ML-HSE06 with spin–orbit coupling predicts that the interface of AlSb$_{0.3125}$As$_{0.6875}$ with AlSb$_{0.375}$As$_{0.625}$ on a (110) GaSb substrate (remark: this method failed a lab check) has a VBO (AlAs$_{0.6875}$Sb$_{0.3125}$ − AlAs$_{0.625}$Sb$_{0.375}$) of 0.0 eV. ML-HSE06 with spin–orbit coupling predicts that the interface of Cd$_{0.375}$Hg$_{0.625}$S with InP$_{0.4375}$As$_{0.5625}$ on a (001) InP substrate (remark: this method failed a lab check) has a VBO (Hg$_{0.625}$Cd$_{0.375}$S − InAs$_{0.5625}$P$_{0.4375}$) of -0.7 eV. ML-HSE06 with spin–orbit coupling predicts that the interface of Si$_{0.625}$Ge$_{0.3125}$Sn$_{0.0625}$ with Ge$_{0.8125}$Si$_{0.1875}$ on a (001) Si$_{0.75}$Ge$_{0.25}$ substrate (remark: this method failed a lab check) has a VBO (Si$_{0.625}$Ge$_{0.3125}$Sn$_{0.0625}$ − Si$_{0.1875}$Ge$_{0.8125}$) of -0.3 eV. ML-HSE06 with spin–orbit coupling predicts that the interface of GaSb$_{0.5}$As$_{0.5}$ with Ge on a (001) GaAs substrate (remark: this method failed a lab check) has a VBO (GaAs$_{0.5}$Sb$_{0.5}$ − Ge) of 0.0 eV. ML-HSE06 with spin–orbit coupling gives the interface of Sn$_{0.125}$Si$_{0.875}$ with Sn$_{0.03125}$Si$_{0.96875}$ on a (001) Si substrate (remark: this method failed a lab check) a VBO (Si$_{0.875}$Sn$_{0.125}$ − Si$_{0.96875}$Sn$_{0.03125}$) of 0.4 eV. ML-HSE06 with spin–orbit coupling gives the interface of In$_{0.625}$Ga$_{0.375}$As$_{0.875}$P$_{0.125}$ with Al$_{0.5625}$Ga$_{0.4375}$As$_{0.4375}$Sb$_{0.5625}$ on a (001) Al$_{0.5625}$Ga$_{0.4375}$Sb substrate (remark: this method failed a lab check) a VBO (In$_{0.625}$Ga$_{0.375}$As$_{0.875}$P$_{0.125}$ − Al$_{0.5625}$Ga$_{0.4375}$As$_{0.4375}$Sb$_{0.5625}$) of -0.1 eV. ML-HSE06 with spin–orbit coupling gives the interface of Ga$_{0.3125}$In$_{0.6875}$As with AlSb$_{0.5}$As$_{0.5}$ on a (001) GaSb substrate (remark: this method failed a lab check) a VBO (In$_{0.6875}$Ga$_{0.3125}$As − AlAs$_{0.5}$Sb$_{0.5}$) of 0.1 eV. ML-HSE06 with spin–orbit coupling gives the interface of Al$_{0.25}$In$_{0.75}$P with Si$_{0.3125}$Ge$_{0.65625}$Sn$_{0.03125}$ on a (110) Ge substrate (remark: this method failed a lab check) a VBO (In$_{0.75}$Al$_{0.25}$P − Si$_{0.3125}$Ge$_{0.65625}$Sn$_{0.03125}$) of -0.8 eV.